Calculated results with some random noise added

* 4H-SiC, P_{Si}-Ti_{Si} complex: approximate HSE06 hybrid DFT transition level above valence band (+1/0) 2.55 eV